# Approximate values from a learned model (not calculations)

compound	symmetry	method	electron band mass [m_e]
KLaP2Se6	P21/c	ML-r²SCAN+rVV10	4
Mg2Al3Zn6InAg4S16	Pmm2	ML-r²SCAN	0.26
C26H24MnN6O2Sr2	P-1	ML-r²SCAN+rVV10	7
CsBeCl3	P1	ML-r²SCAN+rVV10	0.4